Machine-learning estimates for real and hypothetical materials (not simulated directly)

Within ML-RPBE, the (001) facet of RuPdTi2 (space group Pmma, no. 51) is found to have a ΔE_CO* (RPBE) of -1.19 eV.